{"formula": "β-Ga0.5Al1.5O3/β-Al0.25In0.5Ga1.25O3 heterojunction on a (010) β-Al1.25In0.25Ga0.5O3 substrate", "xc": "an ML model of a dielectric-dependent hybrid + spin-orbit coupling", "remark": "this method failed a lab check", "conduction band offset of β-Al0.25In0.5Ga1.25O3 with respect to β-Al1.5Ga0.5O3 [eV]": -1.9}
{"formula": "intermetallic Ta3Ag2Fe3", "sg": "Immm, no. 71", "xc": "ML-r²SCAN", "ωp [eV]": 3.2}
{"formula": "BeZn2P6", "sg": "Pna21", "case": "Be on P's site", "xc": "ML-DD-RSH-CAM", "remark": "further charges may be stable", "acceptor level (0/1-) above Ev [eV]": 0.9}
{"formula": "amorphous W35Ta25Se25S15", "xc": "ML-r2SCAN+rVV10", "remark": "a learned potential made the glass", "Young's modulus [GPa]": 96}
{"formula": "intermetallic U5Pb3In", "sg": "P63/mcm, no. 193", "case": "(10-10) surface", "xc": "an ML model of the study of adsorption in HSE06 (starting from r2SCAN's structures)", "Ead of H using HSE06 [eV]": -0.7}
{"formula": "tantalum germanide Ta5Ge3", "sg": "P63/mcm, no. 193", "xc": "ML-r²SCAN", "mean linear CTE at 300 K [ppm/K]": 7}
{"formula": "Li2Mg2SbAs", "sg": "I-42d", "case": "interstitial H", "xc": "an ML model of the study of a defect (r2SCAN+rVV10, against HSE06's band edges)", "remark": "further charges may be stable", "mid-gap defect formation energy in the most favourable chemical-potential limit [eV]": 1.7}
{"formula": "SiSeS", "sg": "P21/c, no. 14", "case": "(100) surface", "xc": "ML-r2SCAN+D4", "valence band maximum below the vacuum level [eV]": 6.5}
{"formula": "Os(0001) on Ta2O5(111) (B-type pentoxide structure)", "xc": "ML-r2SCAN+rVV10", "remark": "this method failed a lab check", "interfacial work of separation [J m-2]": 1.4}
{"formula": "promethium cobalt carbide PmCoC", "sg": "R-3m, no. 166", "case": "(01-12) surface", "xc": "ML-r²SCAN", "work function [eV]": 3.0}
{"formula": "calcium platinum sulfide Ca5PtS4", "sg": "I4/mmm, no. 139", "xc": "ML-r2SCAN+rVV10", "remark": "without LO-TO splitting", "highest phonon wavenumber at q = 0 (without LO–TO splitting) [1/cm]": 295}
{"formula": "Zr–Cu metallic glass (68 at.% Zr and 32 at.% Cu)", "xc": "ML-r²SCAN", "remark": "a learned potential made the glass; the modulus is about 15% above a fully relaxed glass's", "Young's modulus [GPa]": 70}